Zn4TeO7 [F-43m] | ML-hybrid DFT (HSE06) | predicted band gap 2.1 eV
Hf₈Zr₃Pd₇ intermetallic [Cmmm] | ML-hybrid DFT (HSE06) | predicted band gap 0.0 eV
cesium cadmium bromide Cs₂Cd₃Br₈ [C2/m] | ML-hybrid DFT (HSE06) | predicted band gap 4.2 eV
MgZnCd₄Hg₄S₁₀ [P-1] | ML-HSE06 with spin-orbit coupling | predicted band gap 1.6 eV
PbHg2Se2Br2 [I212121] | ML-hybrid DFT (HSE06) | predicted band gap 2.6 eV
C₂₄H₁₂Au₄N₂ [P-1] | ML-hybrid DFT (HSE06) | predicted band gap 2.1 eV
ZrInGaSeS [P-1] | ML-hybrid DFT (HSE06) | predicted band gap 0.0 eV
YScF6 [Fm-3m] | ML-hybrid DFT (HSE06) | predicted band gap 9.5 eV